Compound	Symmetry	Functional	E$_{form}$ [eV/atom]
CaSnHgCl$_{6}$	P3m1	ML-r2SCAN+rVV10	-1.55
LiLaPt$_{3}$Be$_{13}$	P3m1	ML-r2SCAN	-0.44
Pd6Bi2P	Fm-3m	ML-r2SCAN	-0.31
Mo$_{4}$Fe$_{5}$Ga	P4/mmm	ML-r2SCAN	0.11
CdZnGe$_{2}$N$_{4}$	Pc	ML-HSE06+D3	-0.16
Co$_{5}$Si$_{2}$Ag$_{5}$P$_{3}$O$_{20}$	I$\bar{4}$	ML-r2SCAN+U	-1.76
Y$_{4}$S$_{7}$	P$\bar{4}$b2	ML-optB86b-vdW	-2.06
Mg$_{5}$Ag$_{4}$Zr	P4/mmm	ML-r2SCAN	-0.14